Learned estimates of DFT results for possibly hypothetical materials (not simulated directly).

| crystal | symmetry | theory | ε_inf |
|---|---|---|---|
| K₃NiH₄Br | P4/nmm, tetragonal | ML-HSE06 | 2.78 |